Surrogate-model predictions

Formula	Method	Remark	W_sep [J m⁻²]
Tl2PtCl6(111)/CuInO2(01-12) interface	ML-r2SCAN+rVV10	-	0.7
TaB2(0001)/ThRh3(100) interface	ML-r2SCAN+rVV10	-	6
P4/mmm Ba2Nb5O9(001) on I4/mcm KInTe2(110)	ML-r2SCAN+rVV10	this method failed a lab check: work of separation	0.8
TmAu(110)/BaPdS2(110) interface	ML-r2SCAN+rVV10	this method failed a lab check: work of separation	1.7
Pt2Si(101)/TbAs(100) interface	ML-r2SCAN+rVV10	-	1.7
GaSe(0001) (P6_3/mmc)/MgCl2(0001) interface	ML-r2SCAN+rVV10	-	0.2
ZrIr3(100)/LaRu2(100) interface	ML-r2SCAN+rVV10	-	4.7
MgAg(100)/Sr(10-11) interface	ML-r2SCAN+rVV10	-	1.5
Pna21 BiInO3(010) on Pm-3m BaSnO3(110)	ML-r2SCAN+rVV10	-	2.6
NdHg(100)/IrO2(101) interface	ML-r2SCAN+rVV10	-	4.7
HfB2(0001)/InP(111)B interface	ML-r2SCAN+rVV10	this method failed a lab check: work of separation	3.6
Fm-3m ThP(100) on Cmcm Y3Ge4(001)	ML-r2SCAN+rVV10	-	1.3
YPt2(110)/Ti3SiC2(0001) interface	ML-r2SCAN+rVV10	-	4.4
P63/mmc Cr2AlC(0001) on Pnma LaBO3(011)	ML-r2SCAN+rVV10	this method failed a lab check: work of separation	0.8
TbZn(110)/Ni3N(10-11) interface	ML-r2SCAN+rVV10	-	3.7
P63/mmc K3Sb(0001) on Fm-3m Na2S(111)	ML-r2SCAN+rVV10	-	0.3
Pt2Si3(0001)/CdF2(111) interface	ML-r2SCAN+rVV10	this method failed a lab check: work of separation	1.1
Zr(0001)/Nb6C5(021) interface	ML-r2SCAN+rVV10	-	4.7
CuS(0001)/Hf2S(0001) interface	ML-r2SCAN+rVV10	-	5.2
Au(110)/HfW2(110) interface	ML-r2SCAN+rVV10	-	4.4
Hf5Ge3(10-10)/TiSi2(010) (Cmcm) interface	ML-r2SCAN+rVV10	-	4.2
V5Si3(101)/BeSiN2(010) interface	ML-r2SCAN+rVV10	this method failed a lab check: work of separation	2.8
Cr(110) on Al2O3(100) (β-gallia structure)	ML-r2SCAN+rVV10	this method failed a lab check: a work of adhesion's change between two substrates	0.8
Nb6C5(021)/Mg3Sb2(10-11) interface	ML-r2SCAN+rVV10	this method failed a lab check: work of separation	1.8
Pnma LaAsTe(001) on P21/c NdS2(010)	ML-r2SCAN+rVV10	-	1.1
P6/mmm SrPd5(0001) on P63/mmc Hf(0001)	ML-r2SCAN+rVV10	-	5.3
MnBi(10-10)/RbGeI3(110) interface	ML-r2SCAN+rVV10	this method failed a lab check: work of separation	0.5
SrPd5(11-21)/Sn(110) interface	ML-r2SCAN+rVV10	-	2.8
CuInS2(101)/Ba4Ta2O9(0001) interface	ML-r2SCAN+rVV10	-	0.6
C2/m Nb2Se(001) on Pm-3m LaZn(110)	ML-r2SCAN+rVV10	-	1.5
CaMoO4(001)/Bi2SiO5(100) interface	ML-r2SCAN+rVV10	-	1.2
Pnma LaAsTe(001) on Pnnm OsP2(010)	ML-r2SCAN+rVV10	-	1.1